Surrogate-model predictions for materials that may not exist (not first-principles results)

- amorphous Fe49N31Hf20: ML-r²SCAN (remark: a learned potential made the glass; the modulus is about 15% above a fully relaxed glass's) Young's modulus (Y) 154 GPa
- amorphous Co84Hf12Ni4: ML-r²SCAN (remark: a learned potential made the glass; the modulus is about 15% above a fully relaxed glass's) Young's modulus (Y) 152 GPa
- a-In0.16Ge0.06Se0.78: ML-r2SCAN+rVV10 (remark: a learned potential made the glass) Young's modulus (Y) 19.6 GPa
- a-Nb0.53P0.39Zr0.08O2.46: ML-r2SCAN+rVV10 (remark: a learned potential made the glass) Young's modulus (Y) 61 GPa